Surrogate-model predictions

{"compound": "HfZrO4 (HZO)", "space_group": "No. 7", "system": "Ta hopping between interstitial positions, ordered ferroelectric, net charge +5", "method": "ML-estimated r²SCAN", "migration barrier [eV]": 2.51}
{"compound": "α-Al2O3", "space_group": "R-3c", "system": "Fe on Al's site next to S on O's site", "method": "surrogate HSE", "remark": "shallow levels aren't counted", "trap level Et − Ev (+2/+1) [eV]": 1.52}
{"compound": "bixbyite In2O3", "space_group": "Ia-3", "system": "Lu on In's site next to interstitial C", "method": "ML-HSE", "remark": "shallow levels aren't counted", "trap level Et − Ev (+4/+2) [eV]": 1.76}
{"compound": "h-BN", "space_group": "P63/mmc", "system": "Na on B's site next to Sc on B's site", "method": "ML-estimated HSE", "remark": "shallow levels aren't counted", "trap depth Ec − Et (+2/+1) [eV]": 5.41}
{"compound": "zircon-type ZrSiO4", "system": "In replacing Zr complexed with Mg replacing Zr", "method": "surrogate HSE", "remark": "shallow levels aren't counted", "trap level Et − Ev (-2/-3) [eV]": 1.47}
{"compound": "diamond-cubic Ge", "space_group": "Fd-3m", "system": "interstitial N next to interstitial vanadium (V, which isn't a vacancy)", "method": "ML-predicted HSE", "binding energy of the complex for Fermi level at the conduction band minimum (energy released on pairing) [eV]": 1.7}
{"compound": "AlN (aluminum nitride)", "system": "Ag replacing Al complexed with Cd replacing Al", "method": "ML-estimated HSE", "remark": "shallow levels aren't counted", "trap level Et − Ev (+1/0) [eV]": 0.33}
{"compound": "alpha-quartz silica", "system": "Al replacing Si complexed with a Be interstitial", "method": "ML-estimated HSE", "remark": "shallow levels aren't counted", "trap level Et − Ev (+1/-1) [eV]": 6.19}
{"compound": "MgO (magnesium oxide)", "system": "Sc replacing Mg complexed with a Ni interstitial", "method": "surrogate HSE", "binding energy of the complex for neutral defects (energy released on pairing) [eV]": 0.47}
{"compound": "cubic diamond (carbon)", "system": "interstitial C complexed with a Ni interstitial", "method": "surrogate HSE", "binding energy of the complex for C_i⁻¹ + Ni_i⁰ -> (C_i-Ni_i)⁻¹ (energy released on pairing) [eV]": 3.53}
{"compound": "m-hafnium oxide", "system": "Ag replacing Hf complexed with Si replacing Hf", "method": "ML-HSE", "binding energy of the complex for Ag_Hf⁻¹ + Si_Hf⁰ -> (Ag_Hf-Si_Hf)⁻¹ (energy released on pairing) [eV]": 1.13}
{"compound": "zinc-blende GaSb", "space_group": "F-43m", "system": "C on Sb's site next to interstitial Cr", "method": "ML-predicted HSE", "remark": "shallow levels aren't counted", "trap level Et − Ev (0/-1) [eV]": 0.65}